Task: estimate the ML-r2SCAN+rVV10 result for orthorhombic BaAu2P4 (001) covered by rhombohedral Y6WO12 (10-11) (remark: this method failed a lab check).
Answer: W_sep 1.23 J/m²

Task: estimate the ML-r2SCAN+rVV10 result for monoclinic ScAl3N4 (010) [wurtzite (11-20)] covered by trigonal MgBr2 (0001) (remark: this method failed a lab check).
Answer: W_sep 0.28 J/m²

Q: What does ML-r2SCAN+rVV10 give for α-CdP2 (100) covered by stannite Cu2CdSnTe4 (001) (remark: this method failed a lab check)?
A: The W_sep is 0.62 J/m².

Task: estimate the ML-r2SCAN+rVV10 result for I41/a CaZnF4(101) on Cmce LaOS(111) (remark: this method failed a lab check).
Answer: W_sep 1.32 J/m²

Q: What does ML-r2SCAN+rVV10 give for cubic LaPd3 (100) covered by L10 MnPt (001) (remark: this method failed a lab check)?
A: The W_sep is 4.11 J/m².

Task: estimate the ML-r2SCAN+rVV10 result for Fm-3m SrS(100) on P63mc CdS(10-10) (remark: this method failed a lab check).
Answer: W_sep 0.55 J/m²

Q: What does ML-r2SCAN+rVV10 give for hexagonal HfB2 (10-11) covered by fcc Au (100) (remark: this method failed a lab check)?
A: The W_sep is 3.02 J/m².

Task: estimate the ML-r2SCAN+rVV10 result for bcc W (100) covered by orthorhombic LaYO3 (100) (remark: this method failed a lab check).
Answer: W_sep 2.39 J/m²

Q: What does ML-r2SCAN+rVV10 give for wurtz-stannite Cu2CdSiS4 (110) covered by orthorhombic Cu3Ge (100) (remark: this method failed a lab check)?
A: The W_sep is 0.77 J/m².

Q: What does ML-r2SCAN+rVV10 give for I4/mmm SnF4(001) on P4/nmm CaHCl(001) (remark: this method failed a lab check)?
A: The W_sep is 0.27 J/m².

Q: What does ML-r2SCAN+rVV10 give for cubic Si (111) covered by α-BaCu2S2 (101), fit 2 (remark: this method failed a lab check)?
A: The W_sep is 1.83 J/m².

Task: estimate the ML-r2SCAN+rVV10 result for cubic antiperovskite Ca3PN (110) covered by cubic NaCl (110) (remark: this method failed a lab check).
Answer: W_sep 0.72 J/m²